Task: estimate the ML-r²SCAN+rVV10 result for C7H7NO6Zn (space group C2/c).
Answer: estimated min. direct gap 3.48 eV

Q: What does ML-HSE06 give for Rb3NbSe4 (space group I-43m)?
A: The estimated min. direct gap is 2.66 eV.

Task: estimate the ML-r²SCAN+U result for W3O5 (space group R3m).
Answer: estimated min. direct gap 1.18 eV

Task: estimate the ML-HSE06 result for Sr2PdSn2O8 (space group C2/m).
Answer: estimated min. direct gap 3.81 eV

Q: What does ML-HSE06 give for CsLu2AgSe4 (space group Cmcm)?
A: The estimated min. direct gap is 2.24 eV.

Q: What does ML-r2SCAN give for Fr2PuF6 (space group P-3m1)?
A: The estimated min. direct gap is 1.66 eV.

Task: estimate the ML-r2SCAN result for Ba4InRu3O12 (space group Cm).
Answer: estimated min. direct gap 0.47 eV

Q: What does ML-r²SCAN+U give for Ba3La3O8 (space group P-1)?
A: The estimated min. direct gap is 1.78 eV.

Q: What does ML-r²SCAN+rVV10 give for C12H28BrN (space group I-4)?
A: The estimated min. direct gap is 5.05 eV.

Q: What does ML-HSE06 give for Na2NbO2(PO4) (space group C2/m)?
A: The estimated min. direct gap is 5.27 eV.

Q: What does ML-HSE06 give for SrYAuAs2 (space group P6_3mc)?
A: The estimated min. direct gap is 0.40 eV.

Q: What does ML-HSE06 give for LiTl3Cl6 (space group P2_1/c)?
A: The estimated min. direct gap is 2.74 eV.